Estimated by a model fitted to DFT

Within ML-estimated HSE06, substitutional C on the O sublattice next to substitutional Na on the Mg sublattice in MgO (space group Fm-3m) is found to have an equilibrium binding energy at the conduction band's bottom of -1.06 eV.